A fitted model's guesses for possibly hypothetical materials:

Q: What does ML-RPBE give for the (01-11) surface of As2Te in P-3m1?
A: The RPBE adsorption energy of CO is 0.00 eV.

Q: What does ML-RPBE give for an orthorhombic SnAl3Ca4(012) slab in Pmm2, #25?
A: The ΔE_C (RPBE) is 2.42 eV.

Q: What does ML-RPBE give for an orthorhombic WLa2N4(021) slab in Cmmm, #65?
A: The ΔE_O (RPBE) is 0.46 eV.

Q: What does ML-RPBE give for a hexagonal RhSb(21-31) slab in P6_3/mmc, #194?
A: The ΔE_C (RPBE) is 3.57 eV.

Task: estimate the ML-DFT-r2SCAN result for an orthorhombic Pt3NiCo2(132) slab in Cmmm, #65.
Answer: r²SCAN ΔE_ads(H) -0.54 eV

Task: estimate the ML-RPBE result for a trigonal Sn5Ca3Li2(10-10) slab in P3m1, #156.
Answer: ΔE_H (RPBE) -0.10 eV

Q: What does ML-RPBE give for a cubic FeCrTi2(110) slab in Pm-3m, #221?
A: The ΔE_H (RPBE) is -0.88 eV.

Task: estimate the ML-DFT-r2SCAN result for a tetragonal Ti4Ga4Ni4Zr(001) slab in I4/mmm, #139.
Answer: r2SCAN-calculated adsorption energy E_ads for OH -1.69 eV

Q: What does ML-RPBE give for the (130) surface of NaBaAg in Cmcm?
A: The RPBE adsorption energy of CO is -0.46 eV.

Task: estimate the ML-RPBE result for a monoclinic Fe12MgCaO20(30-1) slab in Pm, #6.
Answer: ΔE_N (RPBE) 1.47 eV

Task: estimate the ML-DFT-r2SCAN result for the (110) surface of Ti4RhSe4 in I4/m.
Answer: r²SCAN ΔE_ads(F) -1.49 eV

Q: What does an ML model of the study of adsorption in HSE06+D4 (starting from r2SCAN's structures) give for a rhombohedral B2TeS2(0001) slab in R-3m, #166?
A: The HSE06+D4 adsorption energy of carbon is 4.68 eV.

Q: What does ML-RPBE give for the (20-1) surface of BiZr8Te15 in C2/m?
A: The ΔE_H (RPBE) is 0.14 eV.

Q: What does an ML model of the study of adsorption in HSE06 (starting from r2SCAN+rVV10's structures) give for a hexagonal GaCa3N3(12-31) slab in P6_3/m, #176?
A: The E_ad of S using HSE06 is -1.33 eV.

Task: estimate the ML-RPBE result for a hexagonal ThOAs(10-12) slab in P6_3/mmc, #194.
Answer: RPBE adsorption energy of HCOO -2.41 eV

Task: estimate the ML-RPBE result for a triclinic NbIn6Ni12Te12(010) slab in P-1, #2.
Answer: ΔE_C (RPBE) 3.78 eV

Q: What does ML-RPBE give for a hexagonal Pd2Ru9Li(11-21) slab in P-6m2, #187?
A: The ΔE_O (RPBE) is -0.62 eV.

Task: estimate the ML-DFT-r2SCAN result for a trigonal Ta2TiC3(0001) slab in P-3m1, #164.
Answer: r2SCAN-calculated adsorption energy E_ads for NH3 -1.66 eV

Task: estimate the ML model of the study of adsorption in HSE06 (starting from r2SCAN's structures) result for a rhombohedral CuBa2O2Br(0001) slab in R-3m, #166.
Answer: E_ads of OH (HSE06) 0.66 eV

Task: estimate the ML model of the study of adsorption in HSE06+D4 (starting from r2SCAN's structures) result for a cubic NbNaSb2O6(210) slab in Pa-3, #205.
Answer: HSE06+D4 adsorption energy of hydrogen -0.20 eV

Q: What does an ML model of the study of adsorption in HSE06 (starting from r2SCAN+rVV10's structures) give for a cubic InSb(211) slab in F-43m, #216?
A: The E_ad of O using HSE06 is 1.10 eV.

Task: estimate the ML model of the study of adsorption in HSE06+D4 (starting from r2SCAN's structures) result for an orthorhombic Al6Ir(130) slab in Cmcm, #63.
Answer: HSE06+D4 adsorption energy of nitrogen -1.63 eV

Q: What does an ML model of the study of adsorption in HSE06 (starting from r2SCAN's structures) give for the (310) surface of La8Pt17Sb14 in I4cm?
A: The E_ad of O using HSE06 is -0.32 eV.

Q: What does an ML model of the study of adsorption in HSE06 (starting from r2SCAN's structures) give for an orthorhombic PbNi2Zr2(131) slab in Cmmm, #65?
A: The E_ads of NH3 (HSE06) is -1.13 eV.